| Formula | Symmetry | System | Functional | Remark | Result |
|---|---|---|---|---|---|
| Ba3YSi2BO6 | P-3m1 | (10-12) surface | ML-r2SCAN meta-GGA | - | ionization energy 2.34 eV |
| bilayer CuTe2Br | - | - | ML-r2SCAN+rVV10 | this method failed a lab check | interlayer separation energy 0.314 J m⁻² |